rhombohedral La2BiSeO6 [No. 148] by ML-PBEsol+U => frequency of the highest polar LO mode 588 cm⁻¹
tetragonal YRh4In3 [No. 123] by ML-r²SCAN => imaginary dielectric function ε2 (interband only) at 1.25 eV 24.3
cubic La6MnIn6Pd2Rh3 [No. 216] by ML-r²SCAN => R at the reflectance dip 46.5 %
rhombohedral Mn4Zn8CuNi13 [No. 148] by ML-r²SCAN => T_lum (film thickness 10 nm) 29.4 %
rhombohedral Cr2RuN [No. 160] by ML-r²SCAN => density of states at the Fermi level 0.61 per eV per atom
Sr4Y4Se9S3F4 [P21] by ML-HSE06 => predicted Eg^dir (with SOC) 1.84 eV
triclinic Gd2MgZrMo2O12 [No. 2] by ML-r²SCAN => electron–LO-phonon coupling constant αe 6.8
Dy2Mg4Si3Pd7 [P-3m1] by ML-r²SCAN => volume per atom 17.0 A^3/atom
tetragonal Cd2SiGeP4 [No. 82], at 300 K by ML-r²SCAN => lattice thermal conductivity κL for 100 nm grains 3.88 W m⁻¹ K⁻¹
monoclinic TiNbTe4 [No. 12] by ML-r²SCAN+rVV10 => bulk modulus of elasticity 33 GPa
monoclinic Sr3Ca3Si4Se8 [No. 8] by ML-r²SCAN+rVV10 and r²SCAN => m* (hole polaron) 1.45 mₑ
WNI3 [P-1] by ML-r²SCAN+rVV10 shifted to the HSE06 gap => lowest photon energy with direct absorption coefficient α_dir ≥ 1 μm⁻¹ 1.31 eV